Surrogate-model predictions for materials that may not exist:

Task: estimate the ML model of the study of a defect (r2SCAN+rVV10, against HSE06's band edges) result for a H interstitial defect in hexagonal ZnTe in P6_422 (remark: further charges may be stable).
Answer: defect formation energy E_f (EF at midgap, most favorable chemical potentials) 1.86 eV